Surrogate-model predictions

Co(100) (Fm-3m)/AcH2(111) (Fm-3m) interface by estimated r²SCAN+rVV10 => separation work 2.18 J m-2
CoPt(100) (P4/mmm)/W(110) (Im-3m) interface by estimated r²SCAN+rVV10 => separation work 5.62 J m-2
Os(0001) on YF3(010) (β-YF3 structure) by estimated r²SCAN+rVV10 (remark: this method failed a lab check: a work of adhesion's change between two substrates) => ideal work of separation (W_sep) 0.44 J m-2
Ti5Si3(10-10) (P63/mcm)/SiO2(100) (I-42d) interface by estimated r²SCAN+rVV10 (remark: this method failed a lab check: work of separation) => separation work 3.18 J m-2
Pnma HfSi(001) on P6/mmm YSi2(10-11) by estimated r²SCAN+rVV10 => separation work 2.04 J m-2
Fm-3m Al(110) on P-1 Te3SeO8(001) by estimated r²SCAN+rVV10 (remark: this method failed a lab check: work of separation) => separation work 0.62 J m-2
Ti3AlN(100) (Pm-3m)/Be(0001) (P63/mmc) interface by estimated r²SCAN+rVV10 => separation work 2.9 J m-2
V(110)/Ga2O3(010) (β-gallia type) by estimated r²SCAN+rVV10 (remark: this method failed a lab check: a work of adhesion's change between two substrates) => ideal work of separation (W_sep) 3.91 J m-2
Ag2GeS3(100) (Cmc21)/RbSmS2(0001) (R-3m) interface by estimated r²SCAN+rVV10 => separation work 0.32 J m-2
Pm(0001) (P63/mmc)/ZrB2(0001) (P6/mmm) interface by estimated r²SCAN+rVV10 => separation work 3.89 J m-2
TiN(001) on Ti2N(110) (anti-rutile structure) by estimated r²SCAN+rVV10 (remark: this method has passed no lab check, and failed one on pairs that react) => ideal work of separation (W_sep) 2.17 J m-2
P6/mmm BaAg5(0001) on P63/mmc Be(10-10) by estimated r²SCAN+rVV10 => separation work 2.26 J m-2
Pt(001)/MnP-structured NiGe(011) by estimated r²SCAN+rVV10 (remark: this method has passed no lab check, and failed one on pairs that react) => ideal work of separation (W_sep) 3.71 J m-2
Na3As(0001) (P63/mmc)/Bi2Se3(0001) (R-3m) interface by estimated r²SCAN+rVV10 => separation work 0.47 J m-2
Zn(10-10) (P63/mmc)/CdTe(100) (F-43m) interface by estimated r²SCAN+rVV10 (remark: this method failed a lab check: work of separation) => separation work 0.53 J m-2
P63/mcm Hf5Ge3(10-10) on I4mm BaSrTi2O6(100) [perovskite (110)] by estimated r²SCAN+rVV10 (remark: this method failed a lab check: work of separation) => separation work 2.62 J m-2